Machine-learning estimates, not calculations

P-6m2 ZrTe(10-10) on Pnma YScO3(100) / ML-estimated r2SCAN+rVV10 (remark: this method failed a lab check: work of separation) / work of separation: 0.43 J/m²